1. Ba<sub>4</sub>Ni<sub>3</sub>C<sub>5</sub> [C2/m]: ML-r2SCAN heat of formation -0.14 eV per atom
2. K<sub>3</sub>NiPu<sub>2</sub>O<sub>6</sub> [C2/m]: ML-r2SCAN heat of formation -2.41 eV per atom
3. Co<sub>3</sub>Ir [P6<sub>3</sub>/mmc]: ML-r2SCAN heat of formation 0.02 eV per atom
4. PrZrO4 [P21/c]: ML-r2SCAN heat of formation -3.35 eV per atom